Estimates, from a fitted model

Columns: ML-estimated volume per atom [Å³]; ML-estimated modulus of compression [GPa]; ML-estimated highest phonon frequency [cm⁻¹]; ML-estimated thermal conductivity λ [W/(m K)]
Ga0.1Si0.9C = 10.60 209 897 104
Ba2MnAlO5 = 15.12 104 838 2.30
Mg3.49Y0.0071Ho0.0029Sb2 = 25.9 38.5 248 1.75
Y4Cd9SnAu = 23.2 69 189 13.7
Cs12Rb3H12I = 34.2 8.6 597 0.92
RbCdO2 = 17.28 61 565 2.62
C7H4Cl3OTl = 15.17 11.0 3190 1.38
SmCoMo2O8 = 14.09 85 916 2.31
Ce5Sn3Cl = 29.3 58 209 1.02
Cs3Ta2TlSe12 = 31.9 17.7 299 0.460
Ca5Sm2Fe4MoO17 = 12.52 141 754 2.79
CaC2(ON)2 = 11.25 59 1835 4.41
C16.92In1.08H20N2PbS4 = 12.06 10.5 3269 2.14
RbWS2O8 = 14.95 24.5 1243 1.94
Ho2P3H5O10 = 11.51 51 2243 2.27
Cs2Ba2PdCl8 = 33.1 19.1 318 0.65